Surrogate-model predictions

4H-carborundum in P6_3mc, fluorine-nitrogen pair (F_C–N_Si)
functional: ML-estimated DFT-HSE06
remark: shallow levels aren't counted
trap level Et − Ev (+3/+2): 0.12 eV